Estimates, from a fitted model

Columns: ML-estimated fundamental band gap [electron volts]; ML-estimated thermal conductivity [W/(m K)]; ML-estimated temperature of fusion [K]; ML-estimated tensile modulus [GPa]; ML-estimated modulus of compression [GPa]
LaAgGeS4 = 2.85 0.81 1261 57 46
CsSi5AlO12 = 7.66 2.58 1622 111 80
GaAs0.04P0.96 = 2.21 42.4 1623 135 90
CsFe2Eu0.8Bi0.2O5 = 1.95 3.02 1567 113 90
Si0.7Mo0.3Se2 (#194) = 1.28 3.65 1075 38.7 26
CaSrMgWO6 = 3.60 2.67 2206 194 140
LaSc3S6 (lanthanum scandium sulfide) = 1.86 1.87 1776 96 80
GdAg3Te3 (gadolinium silver telluride) = 0.68 0.436 1202 42.5 44
NaAl0.9Sc0.1O2 (sodium aluminum scandium oxide) = 5.89 3.74 1687 105 80
Cu1.5Zn0.5GeO4 = 2.89 3.80 1475 109 90
BiBr0.98Cl0.02O (#129) = 2.77 1.00 878 58 43
Ag2BiCl4.5F0.5 = 2.76 0.228 629 20.3 30
CdRhO2 = 0.89 22.5 1551 121 150
AlSnTe3 = 1.02 0.67 893 35.2 29
Ga1.27Fe0.73O3 (gallium iron oxide) = 2.50 7.4 1756 222 200
S0.25Se0.75Zn (#225) = 2.19 2.17 1393 92 73